Surrogate-model predictions

With ML-r2SCAN+rVV10, we obtain for YGe3 (021) [Cmcm] deposited on ZrGeTe4 (010) [Cmc21] (remark: this method failed a lab check: work of separation) a work of interfacial separation of 0.61 J/m^2.
With ML-r2SCAN+rVV10, we obtain for MgO2H2 (0001) [P-3m1] deposited on LaN (100) [Fm-3m] a work of interfacial separation of 1 J/m^2.
With ML-r2SCAN+rVV10, we obtain for ZrGe (001) [Pnma] deposited on SrF2 (111) [Fm-3m] (remark: this method failed a lab check: work of separation) a work of interfacial separation of 0.87 J/m^2.
Calculations on NiGe (001) [Pnma] deposited on ScSe (100) [Fm-3m] with ML-r2SCAN+rVV10 yield a work of interfacial separation of 1.5 J/m^2.
With ML-r2SCAN+rVV10, we obtain for Zr5Ge3 (10-10) [P63/mcm] deposited on W (100) [Im-3m] a work of interfacial separation of 4.93 J/m^2.
With ML-r2SCAN+rVV10, we obtain for Fe (110) on OsB2 (110) (remark: this method has passed no lab check, and failed one on pairs that react) a work of separation (WoS) of 4.54 J/m^2.
With ML-r2SCAN+rVV10, we obtain for Zr (0001) [P63/mmc] deposited on Si (110) [Fd-3m] (remark: this method failed a lab check: work of separation) a work of interfacial separation of 3.56 J/m^2.
With ML-r2SCAN+rVV10, we obtain for Bi (01-12) [R-3m] deposited on CaTi2O4 (001) [Cmcm] a work of interfacial separation of 1.2 J/m^2.
With ML-r2SCAN+rVV10, we obtain for P213 CoSi(100) on Fd-3m YRh2(111) a work of interfacial separation of 3.35 J/m^2.
Calculations on CoGa3 (100) [P42/mnm] deposited on Ta3B2 (100) [P4/mbm] with ML-r2SCAN+rVV10 yield a work of interfacial separation of 4.74 J/m^2.
With ML-r2SCAN+rVV10, we obtain for YB4 (001) [P4/mbm] deposited on Co2Si (100) [Pnma] a work of interfacial separation of 4.62 J/m^2.
With ML-r2SCAN+rVV10, we obtain for MoP (0001) [P-6m2] deposited on MoTe2 (001) [P21/m] a work of interfacial separation of 2.21 J/m^2.